Values estimated by a neural network for known or invented materials:

ML-r2SCAN gives PbZnTeO6 (space group Pnma) a ΔH_f of -1.15 eV/atom.
ML-rev-vdW-DF2 predicts that the (0001) surface of Ta2NiSe4 (space group P-3m1) has an E_vac − E_F of 5.47 eV.
ML-r2SCAN predicts that AlPd2Ca2(100) surface (space group P4/nmm) has an E_vac − E_F of 3.10 eV.
an ML model of a dielectric-dependent hybrid + SOC predicts that the interface of β-AlIn0.5Ga0.5O3 with β-Al0.75In0.5Ga0.75O3, (−201) orientation, at the in-plane lattice constant of β-Al0.5In0.25Ga1.25O3 (remark: this method failed a lab check) has a band offset CBM(β-Al0.75In0.5Ga0.75O3) − CBM(β-AlIn0.5Ga0.5O3) of -0.09 eV.
ML-r2SCAN gives Ge and Y on each other's sites in Y2GeTe5 (space group C2/c) (charge: 0) an antisite pair formation energy (nearby sites) of 1.30 eV.
ML-r²SCAN with HSE06 band edges predicts that Ta2B on Ga2AsSb(001) (remark: this method failed a lab check) has an n-type Schottky barrier height of 0.12 eV.
ML-r2SCAN predicts that the (100) surface of PdAsSe (space group P213) has a *CH3 adsorption energy ΔE from r2SCAN of 0.58 eV.
ML-r²SCAN+rVV10 with HSE06 band edges gives monolayer WSSe (S side down) on Ag(111) (remark: this method failed a lab check) an n-type Schottky barrier height of 0.33 eV.
ML-r2SCAN gives Ti3NiRu2(212) surface (space group P4/mmm) an E_vac − E_F of 3.85 eV.
ML-RPBE predicts that ZrAsGe(210) surface (space group Pnma) has a RPBE ΔE_ads(*H) of -0.09 eV.
ML-r2SCAN predicts that Mg4Ta2Mn2Nb3Cr2Pt5 (space group P-1) has a plasma frequency of 2.23 eV.
ML-r2SCAN gives amorphous SiO2/HfO2 with an oxide layer of 50% Al and 50% Sc, at 3.6×10¹⁴ cations/cm² (remark: a learned potential made the glass; this method failed a lab check; the HfO2 is largely crystalline) a threshold voltage shift of -0.018 V.
ML-r²SCAN with HSE06 band edges predicts that an Ag substitutional on Li in ordered Li3Al0.6In0.4N2 (space group Ia-3) (remark: further charges may be stable) has an acceptor level (-1/0) above E_v of 3.16 eV.
ML-r²SCAN+rVV10 predicts that cubic calcium oxide (100) on orthorhombic ruthenium diboride (001), lattice match 2 (remark: this method failed a lab check) has an ideal work of separation (W_sep) of 1.39 J m⁻².
an ML model of a dielectric-dependent hybrid + SOC predicts that K0.5Na0.5NbO3/BaTiO3 on GdScO3(001) (remark: this method failed a lab check) has a band offset VBM(K0.5Na0.5NbO3) − VBM(BaTiO3) of -0.20 eV.
ML-r2SCAN predicts that CaPt2Sb2(30-1) surface (space group P21/m) has an E_vac − E_F of 4.18 eV.
ML-r2SCAN gives paired Se-on-Ni and Ni-on-Se antisites in Ni5Se3 (space group Pbam) (charge: 0) an antisite pair formation energy (nearby sites) of 3.26 eV.
ML-r²SCAN+rVV10 predicts that non-crystalline Zn4As36Te20Se40 (remark: a learned potential made the glass) has a density of 4.79 g/cm^3.
ML-r2SCAN predicts that Sc4InSbO (space group Cmcm) has a bulk modulus K of 88 GPa.
ML-r²SCAN+rVV10 with HSE06 band edges gives cubic holmium monosulfide (100)/cubic silver bromide (100) (remark: this method failed a lab check; 4f levels left out) an n-type Schottky barrier height of -0.14 eV.
ML-r²SCAN+U gives KMo2O2Cl7 (space group C2/c) a shear elastic modulus of 5.5 GPa.
ML-r2SCAN gives Mo2Pd(10-1) surface (space group C2/m) an E_vac − E_F of 4.36 eV.
ML-r²SCAN+rVV10 gives HgBe3S4 (space group P-43m) an estimated band gap of 2.63 eV.
ML-r²SCAN+rVV10 with HSE06 band edges predicts that cubic PrMg(100)/tetragonal palladium sulfide (101) (remark: this method failed a lab check; 4f levels left out) has an n-type Schottky barrier height of -0.19 eV.